Learned estimates of DFT results for real and hypothetical materials (not first-principles results)

As$_{15}$Se$_{56}$Te$_{29}$ glass
functional: ML-r²SCAN
remark: a learned potential made the glass
static dielectric constant: 18

Lu$_{15}$S$_{61}$Sb$_{24}$ glass
functional: ML-r²SCAN
remark: a learned potential made the glass
static dielectric constant: 19

amorphous Ca59Si41 oxide
functional: ML-r²SCAN
remark: a learned potential made the glass
static dielectric constant: 10

amorphous N54B29Sr17 oxide
functional: ML-r²SCAN
remark: a learned potential made the glass
static dielectric constant: 7.3

As$_{55}$In$_{7}$Te$_{38}$ glass
functional: ML-r²SCAN
remark: a learned potential made the glass
static dielectric constant: 23

SiScZrO$_{x}$N$_{y}$ glass (Si:Sc:Zr = 60:31:9, O:N = 68:32)
functional: ML-r²SCAN
remark: a learned potential made the glass
static dielectric constant: 11

Te$_{0.79}$Al$_{0.21}$O$_{1.895}$ glass
functional: ML-r²SCAN
remark: a learned potential made the glass
static dielectric constant: 17

amorphous Ga54Sn33In13 oxide
functional: ML-r²SCAN
remark: a learned potential made the glass
static dielectric constant: 13